Machine-learning estimates, not calculations

The potassium-hydrogen pair (K_{Mo}–H_{i}) in 2H-MoS2 was studied in ML-predicted HSE06, where its binding energy (positive if they attract) (between neutral defects) equals 1.99 eV.
The selenium-tantalum pair (Se_{O}–Ta_{Zr}) in monoclinic ZrO2 was studied in ML-predicted HSE06, where its binding energy (positive if they attract) (Fermi level at mid-gap) equals 0.15 eV.
Within ML-estimated HSE06, Ti on Si's site next to Zr on Si's site in β-Si3N4 (P63/m) is found to have a binding energy (positive if they attract) (Ti_Si(-1) + Zr_Si(-2) → Ti_Si–Zr_Si(-3)) of -0.39 eV.
Within ML-HSE06, the tin-carbon pair (Sn_{Si}–C_{i}) in 4H-SiC is found to have a binding energy (positive if they attract) (Fermi level at the valence band's top) of 0.07 eV.